These calculated values have been blurred a little, so none is exact

zinc-blende GaSb, single Ga atom replacing Sb as a nearest neighbour of interstitial H by approximate HSE06 => defect-pair binding energy for Ga_Sb(-2) + H_i(+1) → Ga_Sb–H_i(-1) 1.7 eV
fluorite CaF2, Y on the Ca site next to a H interstitial by approximate HSE06 (remark: the host may rearrange around Y_Ca–H_i(-2); the host may rearrange around Y_Ca(-1)) => binding energy of the complex formed via Y_Ca(-1) + H_i(-1) → Y_Ca–H_i(-2) 0.23 eV
alpha-quartz SiO2, H_i interstitial beside an extra, interstitial F atom by approximate HSE06 (remark: F_i can rearrange into a lower defect) => neutral binding energy 5.92 eV
wurtzite GaN, Sc-on-Ga substitution with Mn substituting for Ga as its nearest neighbour by approximate HSE06 => pair binding energy at total charge 0 -0.25 eV